Compound & Space group & Method & α$_{e}$ [Å³ per formula unit] \\
\hline
CdMoF$_{6}$ & #12 & ML-HSE06 & 9.1 \\
Sc$_{6}$Mn$_{2}$W$_{2}$S$_{3}$O$_{24}$ & #2 & ML-r2SCAN+U and HSE06 & 44.5 \\
PrLuMo$_{3}$O$_{12}$ & #166 & ML-r2SCAN and HSE06 & 30.6 \\
Sm2FeMnO6 & P21/c & ML-HSE06 & 16.1 \\
Mg$_{3}$MnS$_{4}$ & #31 & ML-r2SCAN+rVV10 and HSE06 & 21.0 \\
LiCr(TeO$_{3}$)$_{2}$ & #4 & ML-r2SCAN+U and HSE06 & 16.0 \\
ScAl$_{7}$Ni$_{12}$O$_{24}$ & #58 & ML-r2SCAN+U and HSE06 & 39.2 \\
thallium monosulfide & #194 & ML-HSE06 & 9.2 \\
Rb2ZnAt4 & P21/m & ML-HSE06 & 33.7 \\
Rb3CO & Pm-3m & ML-r2SCAN and r2SCAN+rVV10 & 14.4 \\
BaPbSO$_{5}$ & #12 & ML-r²SCAN & 13.4 \\
Ba$_{10}$CuZn$_{4}$W$_{5}$O$_{30}$ & #2 & ML-HSE06 & 68 \\